formula, space group, case, method, remark, result
YTi5Sb3Au, "C2/m, no. 12", "neutral vacancy on the Y sublattice, Y-rich", ML-r2SCAN meta-GGA, -, defect formation enthalpy ΔHf 3.15 eV
Mg3BeRe3Te10, P-1, -, ML-r2SCAN and r2SCAN+rVV10, -, electronic contribution to the dielectric constant 11.6
DyErAg2S4, "Cmm2, no. 35", substitutional Fe impurity at the Dy site, ML-HSE06 hybrid DFT, further charges may be stable; 4f levels left out, (-/0) thermodynamic transition level above the valence band edge 0.39 eV
YH2(111) [Fm-3m] on top of ZrS3(001) [P2_1/m], -, -, ML-r2SCAN+rVV10 with HSE06 band edges, this method failed a lab check, n-type Schottky barrier 0.21 eV
KCe(CO3)2, "C2/c, no. 15", -, ML-r2SCAN+U, -, electron band mass 39 mₑ
RhMg2, "Pnma, no. 62", -, ML-r2SCAN meta-GGA, -, formation energy -0.44 eV atom⁻¹
monolayer TiS3 on TaS2, -, -, ML-r2SCAN+rVV10 with HSE06 band edges, this method failed a lab check, n-type Schottky barrier 0.95 eV
Ba4CaO4 (001) surface, "I4mm, no. 107", -, ML-r2SCAN meta-GGA, -, surface energy per unit area 0.26 J m-2